Machine-learning estimates, not calculations

Q: What does ML-r²SCAN+rVV10 give for Pnma ZrPtGe(100) on P-6m2 LiPd(10-11)?
A: The work of separation is 2.9 J/m².

Task: estimate the ML-r²SCAN+rVV10 result for the Pt (100) (Fm-3m)/MnPt (101) (P4/mmm) interface.
Answer: work of separation 4.43 J/m²

Task: estimate the ML-r²SCAN+rVV10 result for the Fe4N (100) (Pm-3m)/LaSe (100) (Fm-3m) interface.
Answer: work of separation 1.9 J/m²

Q: What does ML-r²SCAN+rVV10 give for the CaO2 (001) (I4/mmm)/ScAlCO (01-12) (R-3m) interface?
A: The work of separation is 2.17 J/m².

Task: estimate the ML-r²SCAN+rVV10 result for the ZrPtGe (100) (Pnma)/FeAs2 (010) (Pnnm) interface (remark: this method failed a lab check: work of separation).
Answer: work of separation 3.06 J/m²

Task: estimate the ML-r²SCAN+rVV10 result for P63/mmc Os(0001) on C2/m Pt3Si(11-1).
Answer: work of separation 4.77 J/m²

Task: estimate the ML-r²SCAN+rVV10 result for Pm-3m TmAu(100) on R-3 Mo3Te4(10-11).
Answer: work of separation 2.31 J/m²

Task: estimate the ML-r²SCAN+rVV10 result for the Sn (101) (I41/amd)/CuInO2 (01-12) (R-3m) interface (remark: this method failed a lab check: work of separation).
Answer: work of separation 1.02 J/m²

Task: estimate the ML-r²SCAN+rVV10 result for the Cu (111) (Fm-3m)/SrMg (111) (Pm-3m) interface.
Answer: work of separation 2.09 J/m²

Q: What does ML-r²SCAN+rVV10 give for the Cu (111) (Fm-3m)/GaSb (110) (F-43m) interface (remark: this method failed a lab check: work of separation)?
A: The work of separation is 1.64 J/m².

Task: estimate the ML-r²SCAN+rVV10 result for P6222 NbSi2(0001) on P63/mmc Ru(0001).
Answer: work of separation 5.4 J/m²

Q: What does ML-r²SCAN+rVV10 give for Fm-3m Ac(111) on P-3m1 SiTe2(0001)?
A: The work of separation is 1.95 J/m².

Q: What does ML-r²SCAN+rVV10 give for the TiB (001) (Pnma)/GaN (100) (F-43m) interface (remark: this method failed a lab check: work of separation)?
A: The work of separation is 5.16 J/m².

Q: What does ML-r²SCAN+rVV10 give for I41/amd Sn(100) on I41/a AgTcO4(101) (remark: this method failed a lab check: work of separation)?
A: The work of separation is 0.78 J/m².

Q: What does ML-r²SCAN+rVV10 give for the Fe (111) (Im-3m)/CaGeN2 (110) (I-42d) interface (remark: this method failed a lab check: work of separation)?
A: The work of separation is 2.54 J/m².

Q: What does ML-r²SCAN+rVV10 give for the Nb3Pt (100) (Pm-3n)/Bi4Se3 (0001) (R-3m) interface?
A: The work of separation is 2.72 J/m².

Task: estimate the ML-r²SCAN+rVV10 result for the Ti3InN (111) (Pm-3m)/Ba3Nb2O8 (0001) (R-3m) interface (remark: this method failed a lab check: work of separation).
Answer: work of separation 1.06 J/m²

Task: estimate the ML-r²SCAN+rVV10 result for the BaPdS2 (110) (Cmcm)/RbLaO2 (0001) (R-3m) interface.
Answer: work of separation 0.41 J/m²

Q: What does ML-r²SCAN+rVV10 give for Pm-3m ScPt3(100) on Fddd TiGe2(111)?
A: The work of separation is 3.4 J/m².

Q: What does ML-r²SCAN+rVV10 give for P63/mmc V2AlC(0001) on Cmcm LaRh(111)?
A: The work of separation is 3.24 J/m².

Q: What does ML-r²SCAN+rVV10 give for Ni(111) on PtSi(111) (MnP structure) (remark: this method has passed no lab check, and failed one on pairs that react)?
A: The work of separation is 3.53 J/m².

Task: estimate the ML-r²SCAN+rVV10 result for Pm-3m YAg(100) on Im-3m Na(100).
Answer: work of separation 1.14 J/m²

Task: estimate the ML-r²SCAN+rVV10 result for the CdP2 (100) (Pna21)/4H SiC (11-20) interface.
Answer: work of separation 1.19 J/m²

Task: estimate the ML-r²SCAN+rVV10 result for the Cr3C2 (001) (Pnma)/TaIr3 (100) (Pm-3m) interface.
Answer: work of separation 6.21 J/m²

Q: What does ML-r²SCAN+rVV10 give for the PtTe2 (0001) (P-3m1)/PdCoO2 (01-15) (R-3m) interface?
A: The work of separation is 1.61 J/m².

Q: What does ML-r²SCAN+rVV10 give for the SnF4 (001) (I4/mmm)/CaMg2Bi2 (0001) (P-3m1) interface?
A: The work of separation is 0.96 J/m².

Task: estimate the ML-r²SCAN+rVV10 result for P63/mmc NiSb(0001) on P63/mmc Co(10-11).
Answer: work of separation 3.49 J/m²

Q: What does ML-r²SCAN+rVV10 give for the NbN (10-12) (P-6m2)/Zr2Si (101) (I4/mcm) interface?
A: The work of separation is 3.95 J/m².

Task: estimate the ML-r²SCAN+rVV10 result for the LiPd (10-11) (P-6m2)/MoO2 (001) (P42/mnm) interface.
Answer: work of separation 2.28 J/m²

Q: What does ML-r²SCAN+rVV10 give for the Nb2Se (001) (C2/m)/TaB2 (10-12) (P6/mmm) interface?
A: The work of separation is 2.11 J/m².

Task: estimate the ML-r²SCAN+rVV10 result for the Pb2OClF (010) (Cmme)/LiCoO2 (10-14) (R-3m) interface.
Answer: work of separation 0.53 J/m²

Task: estimate the ML-r²SCAN+rVV10 result for the RuSe2 (100) (Pa-3)/GaSb (110) (F-43m) interface.
Answer: work of separation 0.99 J/m²